## CoSbO4 (space group #113)
ML-HSE06 results
predicted VBM–CBM gap: 2.8 eV

## CdMg3S4 (space group #215)
ML-evGW0 results
predicted VBM–CBM gap: 4.8 eV

## AsAl2O4 (space group #126)
ML-DD-RSH-CAM with spin-orbit coupling results
predicted VBM–CBM gap: 5.2 eV

## Ca7Cd8SeS8Cl8 (space group #156)
ML-QSGW results
predicted VBM–CBM gap: 3.1 eV

## GaBi2SbSe6 (space group #156)
ML-HSE06 results
predicted VBM–CBM gap: 0.8 eV

## HfSnGeO6 (space group #2)
ML-HSE06 with spin-orbit coupling results
predicted VBM–CBM gap: 4.3 eV

## Sc5Sn3As (space group P63/mcm)
ML-HSE06 results
predicted VBM–CBM gap: 0.0 eV

## MoIr2Si3 (space group #26)
ML-HSE06 results
predicted VBM–CBM gap: 0.0 eV

## Si3RuO4 (space group #217)
ML-HSE06 results
predicted VBM–CBM gap: 3.5 eV

## SrBiRhTe6 (space group #163)
ML-HSE06 results
predicted VBM–CBM gap: 0.3 eV

## Ba2NaZrS5 (space group #36)
ML-HSE06 results
predicted VBM–CBM gap: 0.3 eV

## BaY3Mg2Ag3Te9 (space group #11)
ML-HSE06 results
predicted VBM–CBM gap: 1.3 eV

## Zr2Pt2InBi (space group #176)
ML-HSE06 results
predicted VBM–CBM gap: 0.6 eV

## K2(OH)Br (space group #164)
ML-HSE06 results
predicted VBM–CBM gap: 5.1 eV

## ZrTe6W3SI4 (space group #123)
ML-HSE06 results
predicted VBM–CBM gap: 0.6 eV

## LuBiS3 (space group #62)
ML-HSE06+D3 results
predicted VBM–CBM gap: 2.4 eV

## Bi4As4O11S (space group #7)
ML-DD-RSH-CAM with spin-orbit coupling results
predicted VBM–CBM gap: 3.3 eV

## Ca3TeI4 (space group #9)
ML-HSE06 results
predicted VBM–CBM gap: 3.9 eV

## CaMg3SnHgSeS6 (space group Pnma)
ML-HSE06 results
predicted VBM–CBM gap: 2.3 eV

## LuGaTeS2 (space group #164)
ML-HSE06+D3 results
predicted VBM–CBM gap: 1.9 eV

## Y4Te2Se3 (space group #164)
ML-HSE06 results
predicted VBM–CBM gap: 0.0 eV

## SrSnN2 (space group P4/nmm)
ML-HSE06 results
predicted VBM–CBM gap: 1.6 eV

## Nb4SiC4 (space group #186)
ML-GW (G0W0 from r²SCAN) results
predicted VBM–CBM gap: 0.3 eV

## Mg2O(OH)2 (space group P-3m1)
ML-HSE06 results
predicted VBM–CBM gap: 5.9 eV